Approximate values from a learned model (not simulated directly).

With ML-r²SCAN, we obtain for Fe₅NbPrSb₁₂P in P-6m2 an optical dielectric constant (real part, 633 nm) of 11.4.
With ML-r²SCAN, we obtain for AgGa₄Al₁₁Mg₄La₄ in Pmn2₁ an optical dielectric constant (real part, 633 nm) of -5.9.